{"formula": "Ba2Rh3Ga", "sg": "Fmmm, #69", "xc": "ML-r²SCAN", "Drude plasma energy (maximum over directions) [eV]": 3.20}
{"formula": "InAsBr6", "sg": "C2, #5", "xc": "ML-r2SCAN+rVV10", "estimated lowest direct energy gap with spin–orbit effects [eV]": 2.73}